Values estimated by a neural network for known or invented materials:

- LiZnInSe3 (Cm), (40-1) surface: ML-r2SCAN+rVV10 directionally averaged tensile surface stress 0.19 N/m
- Ba4CuOPb2 (P-3), (11-20) facet: ML-r2SCAN directionally averaged tensile surface stress 0.33 N/m
- LaRu3Si7 (R-3c), (10-11) surface: ML-r2SCAN directionally averaged tensile surface stress 0.92 N/m
- Ho6PdSb2 (P-62m), (10-10) surface: ML-r2SCAN+rVV10 directionally averaged tensile surface stress 0.23 N/m
- Al8Au7CuO32Si8 (P-3m1), (10-10) facet: ML-r2SCAN directionally averaged tensile surface stress 1.82 N/m
- TaMnAl3Fe2 (P4/mmm), (101) surface: ML-r2SCAN directionally averaged tensile surface stress 1.40 N/m
- O4RhSb2 (P1), (21-3) facet: ML-r2SCAN directionally averaged tensile surface stress 0.24 N/m
- Ti3ZrN4 (Pm-3m), (110) surface: ML-r2SCAN directionally averaged tensile surface stress 2.51 N/m
- ReRu3 (Pm-3m), (111) facet: ML-r2SCAN directionally averaged tensile surface stress 2.74 N/m
- apatite calcium fluoride phosphate, (11-20) facet: ML-r2SCAN directionally averaged tensile surface stress 0.46 N/m
- AlGeO3 (P-31m), (0001) facet: ML-r2SCAN directionally averaged tensile surface stress -0.57 N/m
- Nb4S3 (C2/m), (10-1) surface: ML-r2SCAN directionally averaged tensile surface stress 0.19 N/m
- O20Si7Ti3 (Cmmm), (001) facet: ML-r2SCAN directionally averaged tensile surface stress -0.04 N/m
- BaLaLiS3 (Pnma), (011) facet: ML-r2SCAN+rVV10 directionally averaged tensile surface stress 0.30 N/m
- Ag9GaI6S3 (C2/m), (110) facet: ML-r2SCAN+rVV10 directionally averaged tensile surface stress 0.09 N/m
- magnesium metaborate (MgB2O4) (Cmcm), (001) facet: ML-r2SCAN directionally averaged tensile surface stress -0.86 N/m
- ordered Zr0.5Ti0.5O2 (P2/c), (001) facet: ML-r2SCAN directionally averaged tensile surface stress 2.91 N/m
- Sr-122 (SrFe2As2) (I4/mmm), (001) facet: ML-r2SCAN+rVV10 directionally averaged tensile surface stress 0.09 N/m
- Pd3Zr (I4/mmm), (001) facet: ML-r2SCAN directionally averaged tensile surface stress 1.46 N/m
- hafnium trisulfide (HfS3) (Pnna), (100) facet: ML-r2SCAN+rVV10 directionally averaged tensile surface stress 0.17 N/m
- Ba3NiO9Ru2 (Cmcm), (010) facet: ML-r2SCAN+U directionally averaged tensile surface stress 0.54 N/m
- Co3Ru (Cmcm), (021) surface: ML-r2SCAN directionally averaged tensile surface stress 2.23 N/m
- Ac8Cr7GaO8Te16 (P3m1), (10-11) facet: ML-r2SCAN directionally averaged tensile surface stress 0.40 N/m
- Hg3S4Sr (I-42m), (001) facet: ML-r2SCAN+rVV10 directionally averaged tensile surface stress 0.19 N/m
- Bi3InS6 (Cmc21), (010) facet: ML-r2SCAN+rVV10 directionally averaged tensile surface stress 0.13 N/m
- MgSnSr (Pnma), (101) facet: ML-r2SCAN directionally averaged tensile surface stress 0.30 N/m
- BiCuSe3 (R-3), (0001) facet: ML-r2SCAN directionally averaged tensile surface stress 0.21 N/m
- sodium ditellurite (Na2Te2O5) (C2/c), (100) facet: ML-r2SCAN directionally averaged tensile surface stress 0.11 N/m
- Bi4Cl2GdLaO8 (Cmcm), (110) facet: ML-r2SCAN directionally averaged tensile surface stress 0.02 N/m
- Mo5Nb4V (P4/mmm), (100) facet: ML-r2SCAN directionally averaged tensile surface stress 2.33 N/m
- O11Ti4Y2 (C2/c), (10-1) facet: ML-r2SCAN directionally averaged tensile surface stress 1.16 N/m
- Pd2OBr2 (I41/amd), (112) surface: ML-r2SCAN directionally averaged tensile surface stress 0.10 N/m